# Surrogate-model predictions for known or invented materials

Compound & Symmetry & Theory & Cohesive energy [eV per atom] \\
\hline
orthorhombic PrBiAl$_2$O$_6$ & Pmc2$_1$ & ML-r²SCAN & 6.03 \\